Estimates for ideal, clean interfaces

ML-estimated r2SCAN+rVV10 gives Ag(111) bonded to MoC(10−11) (remark: this method has passed no lab check, and failed one on pairs that react) a work of separation of 2.35 J/m².
ML-estimated r2SCAN+rVV10 predicts that the P-3m1 PtTe$_{2}$(0001)/Pm-3m LaPb$_{3}$(111) interface has a work of separation of 0.84 J/m².
ML-estimated r2SCAN+rVV10 predicts that the C2/m NbTe$_{2}$(20-1)/I4/mcm TiSb$_{2}$(112) interface has a work of separation of 0.67 J/m².
ML-estimated r2SCAN+rVV10 predicts that P-31m Ta2N(0001) on P6/mmm NbB2(10-11) has a work of separation of 5.21 J/m².
ML-estimated r2SCAN+rVV10 predicts that the Pm-3m MgPd(110)/Pnnm NiSb$_{2}$(010) interface has a work of separation of 1.61 J/m².
ML-estimated r2SCAN+rVV10 gives the Fd-3m TiW(110) [bcc (110)]/Pm-3m YMg(100) interface a work of separation of 2.71 J/m².
ML-estimated r2SCAN+rVV10 predicts that I4/mmm TiAl3(001) on I4/mcm Fe2B(001) has a work of separation of 4.29 J/m².
ML-estimated r2SCAN+rVV10 predicts that the Pm-3m YPd$_{3}$(110)/Pm-3m LaCd(110) interface has a work of separation of 3.64 J/m².